Every entry in this file is a machine-learned estimate of what the listed functional would return, not a calculated or measured result. Some random noise has been added.

Entry for a pair of adjacent defects in ZrSiO4 comprising Bi occupying one Zr site and one Pt atom in an interstitial position: ML-predicted HSE06 binding energy (neutral pair relative to its separate neutral parts, positive if bound) = 2.0 eV.
The pair binding energy (energy of the isolated neutral defects minus that of the neutral pair) that ML-predicted HSE06 assigns to the B interstitial directly beside one B atom in an interstitial position in tetragonal SrTiO3 is -0.38 eV.
Applied to β-Ga2O3 containing one Se atom in place of a host O atom and a single C atom replacing O as nearest neighbours, ML-predicted HSE06 gives the neutral binding energy (referenced to the two isolated neutral defects, positive if pairing is favoured) as about 0.7 eV.
This section concerns Cr at an interstitial site as a nearest neighbour of a single In atom replacing La in hexagonal La2O3, whose neutral-pair binding energy in ML-predicted HSE06 is 2.1 eV.
With exchange and correlation described by ML-predicted HSE06, the binding energy for the nearest-neighbour pair of Cl on the N sublattice and the Br_N substitutional defect in cubic BN (remark: all defects neutral) is 0.2 eV.
We consider a pair of adjacent defects in SrTiO3 comprising Na occupying one Sr site and the As_Ti substitutional defect, for which the ML-predicted HSE06 defect binding energy (pair and separate parts all uncharged, positive means bound) is 3.0 eV.
